Within ML-DD-RSH-CAM, a Ta-on-Cu antisite in sulvanite-type copper tantalum telluride (remark: further charges may be stable) is found to have a transition level above valence band (+1/0) of 0.80 eV.
A neutral Ac monovacancy in orthorhombic AcFe2AsN [Cmcm, No. 63] (Ac-rich growth conditions) was studied in ML-DFT-r2SCAN, where its formation energy equals 3.98 eV.
monoclinic La6Au2NS [P2_1/c, No. 14] was studied in ML-DFT-PBEsol, where its estimated band gap equals 0.00 eV.
Within ML-r²SCAN+rVV10, amorphous P16Li15Te43Se26 (remark: a learned potential made the glass) is found to have a formation energy of -0.10 eV/atom.
a Co(0001) coating on CaWO4(001) was studied in ML-r²SCAN+rVV10 with HSE06 band edges, where its electron barrier equals 1.36 eV.
Within ML-r²SCAN with HSE06 band edges, a substitutional Li impurity at the K site in orthorhombic K2SrF4 [Pbam, No. 55] (under the most favorable growth conditions for the defect) (remark: further charges may be stable) is found to have a formation energy with Fermi level in mid gap of 0.52 eV.
Within ML-r²SCAN+rVV10, Rb2TeCl6(111) with a NbTe4(111) overlayer (remark: this method failed a lab check) is found to have a work of separation of 0.23 J/m².
Within ML-r²SCAN+rVV10, (SiO2)0.443(SrO)0.42(Al2O3)0.136 glass (remark: a learned potential made the glass) is found to have a density of 3.38 g/cm³.
Within ML-DFT-r2SCAN, amorphous Y42Si35Al23 oxide (remark: a learned potential made the glass) is found to have an estimated gap with tail states of 4.55 eV.
monoclinic Hf2In3Ga4 [P2_1/m, No. 11] was studied in ML-DFT-r2SCAN, where its estimated band gap equals 0.00 eV.
Within ML-r²SCAN+rVV10, amorphous Si71Al25Sc4 oxynitride with 19% N (remark: a learned potential made the glass) is found to have a Young's modulus of 110 GPa.
Within ML-DFT-r2SCAN, trigonal Sc4In3Sb2S6 [P3_221, No. 154] is found to have a bulk modulus of 45.2 GPa.